Machine-learning estimates for possibly hypothetical materials (not simulated directly)

We ran ML-r2SCAN+rVV10 with HSE06 band edges on the orthorhombic Ag$_3$PS$_4$(110)/HfO$_2$(001) (Pbca) interface and found that its valence offset (film less substrate) is 2.63 eV.
We ran ML-r2SCAN+rVV10 with HSE06 band edges on the rhombohedral Sb$_2$TeSe$_2$(0001)/monoclinic Y$_2$SiO$_5$(10$\bar{1}$) interface and found that its valence offset (film less substrate) is 2.75 eV.
When the γ-Li$_3$PO$_4$(100)/tetragonal Sr$_4$P$_2$O(001) interface is calculated with ML-r2SCAN+rVV10 with HSE06 band edges, the valence offset (film less substrate) is -4.30 eV.
We ran ML-r2SCAN+rVV10 with HSE06 band edges on the cubic ZnGa$_2$O$_4$(110)/rhombohedral LaCuO$_2$(01$\bar{1}$2) interface and found that its valence offset (film less substrate) is -2.03 eV.
We ran ML-r2SCAN+rVV10 with HSE06 band edges on the quartz-type AlAsO$_4$(0001)/cubic BN(110) interface and found that its valence offset (film less substrate) is -2.06 eV.
We ran ML-r2SCAN+rVV10 with HSE06 band edges on the rhombohedral Bi$_4$Te$_3$(10$\bar{1}$4)/B1 KF(100) interface and found that its valence offset (film less substrate) is 4.23 eV.
When the hexagonal InGaO$_3$(0001)/cubic FeSi(100) interface is calculated with ML-r2SCAN+rVV10 with HSE06 band edges, the valence offset (film less substrate) is -2.72 eV.
We ran ML-r2SCAN+rVV10 with HSE06 band edges on the orthorhombic Zn$_2$SnO$_4$(001) [spinel (100)]/Ge$_4$As$_2$Se$_7$(0001) (R$\bar{3}$m) interface and found that its valence offset (film less substrate) is -1.63 eV.